As$_{4}$Cd$_{2}$Ga$_{2}$PSb (No. 6) (at 300 K) was studied in ML-r2SCAN+rVV10, where its percent of heat-carrying phonon scattering due to four-phonon processes equals 14.7.
Mg$_{3}$PdPtSe$_{14}$Ta$_{6}$ (No. 12) was studied in ML-r²SCAN, where its ρ$_{calc}$ equals 8.00 g/cm^3.
Ag$_{2}$CsO$_{4}$V (No. 121) was studied in ML-r2SCAN shifted to the HSE06 gap, where its index of refraction along c at a wavelength of 589 nm equals 2.08.
Within ML-r²SCAN, Ni$_{3}$Sn$_{3}$Ta$_{2}$Y$_{2}$ (No. 63) is found to have a R(550 nm) of 49.5 %.
Within ML-r²SCAN, AgInSe$_{2}$ (No. 122) is found to have a C13 of 48 GPa.
IrRu$_{3}$Zr$_{4}$ (No. 123) was studied in ML-r²SCAN, where its imaginary part of the dielectric constant due to interband transitions at 1.5 eV equals 23.8.
Within ML-r²SCAN, Au$_{2}$Ba$_{3}$In$_{2}$ (No. 71) is found to have an imaginary part of the dielectric constant due to interband transitions at 1.5 eV of 17.7.
Ag$_{8}$CuGaGe$_{16}$Ir$_{3}$Pd$_{3}$ (No. 139) was studied in ML-r²SCAN, where its C44 equals 31.4 GPa.
Cu$_{2}$F$_{5}$K (No. 74) (at 300 K) was studied in ML-r2SCAN+U+rVV10, where its κ-weighted median phonon relaxation time equals 1.27 ps.
Within ML-r²SCAN, FLuO$_{3}$Se (No. 11) is found to have a ρ$_{calc}$ of 5.48 g/cm^3.
Within ML-r²SCAN, NbRh2 (Cmmm) is found to have a C66 of 135.4 GPa.
HfMnNi$_{4}$ (No. 216) was studied in ML-r²SCAN, where its rms Fermi velocity ⟨v_F²⟩^(1/2) equals 3.21 ×10⁵ m/s.